Mo15O19 [P63/m], neutral O monovacancy, μ_O at the O-rich limit by ML-r²SCAN -> formation energy 4.3 eV
MnPd5Al [P-62m] by ML-r²SCAN -> predicted band gap 0.0 eV
SrNi2Al3 [C2/m] by ML-r²SCAN -> modulus of rigidity 46 GPa
Tl3ScF6 [P21/c] by ML-r²SCAN -> bulk modulus K 32 GPa